Calculated results with some random noise added

1. HfO2 (Pca21), Au migration by the interstitial mechanism, polar orthorhombic, charge -1: approximate DFT-HSE06 (remark: In r2SCAN a form with the displaced host atom further from the guest, or the host further rearranged, lies up to 0.1 eV below the lowest compact form) energy barrier for migration along [0 0 1] 0.9 eV